1. Ba2DyCu2CoO7 [Pmmm]: ML-r2SCAN+U density 7.12 g/cm³
2. NbAg9 [Cm]: ML-r²SCAN density 10.1 g/cm³
3. ordered Cs0.5K2.5ZrTe3Se [P1]: ML-r2SCAN+rVV10 density 3.75 g/cm³
4. La2Y2TlGeP [Cmcm]: ML-r2SCAN+rVV10 density 6.30 g/cm³